Neural-network predictions for known or invented materials (not first-principles results):

an ML model of the study of adsorption in HSE06 (starting from r2SCAN's structures) run on BaGa2NiPd24Au2 in P4/m, (310) surface finished: ΔE_F* (HSE06) = -0.30 eV